Estimated by a model fitted to DFT

When Ga on La's site next to Y on La's site in hexagonal La2O3 (P-3m1) is calculated with ML-estimated HSE, the binding energy E_b (energy released on pairing) for (Ga_La-Y_La)[+] formed from Ga_La[+] + Y_La[0] is 0.16 eV.
When Mg on Si's site next to interstitial O in alpha-quartz SiO2 (P3221) is calculated with ML-HSE, the binding energy E_b (energy released on pairing) for (Mg_Si-Oᵢ)[2-] formed from Mg_Si[2-] + Oᵢ[0] is 0.6 eV.
We ran ML-HSE on an Y dopant on a Sn site neighboring a P dopant on a Sn site (Y_Sn–P_Sn) in rutile SnO₂ and found that its binding energy E_b (energy released on pairing) for (P_Sn-Y_Sn)[+] formed from P_Sn[+] + Y_Sn[0] is 0.87 eV.
When Be on Ga's site next to Ta on Ga's site in wurtzite GaN (P63mc) is calculated with ML-HSE, the binding energy E_b (energy released on pairing) for (Be_Ga-Ta_Ga)[0] formed from Be_Ga[-] + Ta_Ga[+] is 0.66 eV.
We ran ML-estimated HSE on a Te dopant on an O site neighboring a Na dopant on a Ga site (Te_O–Na_Ga) in beta-Ga₂O₃ (C2/m) (remark: shallow levels aren't counted) and found that its (2+/0) defect level above the top of the valence band is 1.96 eV.
We ran ML-HSE on an interstitial vanadium atom neighboring a Na dopant on a Ge site in alpha-quartz GeO₂ (P3₁21) (remark: shallow levels aren't counted) and found that its (0/-) defect level above the top of the valence band is 3.41 eV.
When As on Zn's site next to Re on Zn's site in wurtzite ZnO (P63mc) is calculated with surrogate HSE (remark: shallow levels aren't counted), the (4+/3+) defect level below the bottom of the conduction band is 1.78 eV.
When Ta migration by the interstitial mechanism in SiGe (F-43m) (ordered zinc-blende, charge -1) is calculated with estimated HSE, the migration barrier is 2.01 eV.
We ran surrogate HSE on a Re dopant on a Zr site neighboring a Ge dopant on a Hf site (Re_Zr–Ge_Hf) in ordered Hf₀.₅Zr₀.₅O₂ (Pc) (an ordered alloy) and found that its binding energy E_b (energy released on pairing) for (Ge_Hf-Re_Zr)[+] formed from Ge_Hf[0] + Re_Zr[+] is 0.18 eV.
We ran ML-r²SCAN on Cr migration by the interstitial mechanism in BN (P63/mmc) (hexagonal, charge +2) and found that its migration barrier is 0.52 eV.
When a Be dopant on a Si site neighboring a B dopant on a Si site (Be_Si–B_Si) in β-Si₃N₄ is calculated with estimated HSE, the binding energy E_b (energy released on pairing) for (B_Si-Be_Si)[0] formed from B_Si[0] + Be_Si[0] is 0.95 eV.
When a Sr dopant on a Hf site neighboring an Al dopant on a Hf site (Sr_Hf–Al_Hf) in m-HfO₂ is calculated with ML-HSE (remark: shallow levels aren't counted), the (0/-) defect level above the top of the valence band is 0.8 eV.